{"compound": "Ba0.5Sr0.5HfO3/LaSc0.25Lu0.75O3 on Ba0.5Sr0.5TiO3(001)", "method": "an ML model of a dielectric-dependent hybrid+SOC", "remark": "this method failed a lab check", "CBO (LaSc0.25Lu0.75O3 relative to Ba0.5Sr0.5HfO3) [eV]": 1.38}
{"compound": "trigonal Ba3MgO9Ta2", "space_group": "P-3m1, no. 164", "system": "tungsten on the tantalum site (W_{Ta})", "method": "ML-r2SCAN with HSE06 band edges", "remark": "further charges may be stable", "(0/-1) charge transition level above the VBM [eV]": 4.21}
{"compound": "orthorhombic Ca3Ga5Sb8Ti5", "space_group": "Cmce, no. 64", "method": "ML-r²SCAN", "formation energy [eV/atom]": -0.61}
{"compound": "glassy silicon aluminum zirconium oxynitride (Al/(Si+Al+Zr) = 0.18, Zr/(Si+Al+Zr) = 0.12, N/(N+O) = 0.43)", "method": "ML-r²SCAN", "remark": "a learned potential made the glass", "ε(0)": 8.4}
{"compound": "amorphous Sb40Sn24Zn22Si14 oxide", "method": "ML-r2SCAN+rVV10", "remark": "a learned potential made the glass", "density [g/cc]": 5.57}
{"compound": "trigonal CoNi2Si6", "space_group": "P-3m1, no. 164", "method": "ML-r²SCAN", "formation energy [eV/atom]": -0.40}
{"compound": "trigonal Bi7Hf13Ti3", "space_group": "P3m1, no. 156", "method": "ML-r²SCAN", "formation energy [eV/atom]": -0.17}
{"compound": "monolayer ZrS2 on Au(111)", "method": "ML-r2SCAN+rVV10", "work per unit area to rigidly separate the interface [J/m2]": 0.62}
{"compound": "monoclinic Cu4Rh3Y2", "space_group": "C2/m, no. 12", "method": "ML-r²SCAN", "formation energy [eV/atom]": -0.37}
{"compound": "amorphous As43Si11Se46", "method": "ML-HSE06", "remark": "a learned potential made the glass", "estimated band gap excluding tail states [eV]": 2.23}
{"compound": "CuAl2/SiGe(110) interface", "method": "ML-r2SCAN with HSE06 band edges", "remark": "this method failed a lab check", "Schottky barrier height for electrons [eV]": 0.77}
{"compound": "P63/mmc AuSn(10-10) on Pa-3 MgSe2(100)", "method": "ML-r2SCAN+rVV10 with HSE06 band edges", "remark": "this method failed a lab check", "Schottky barrier height for electrons [eV]": 1.38}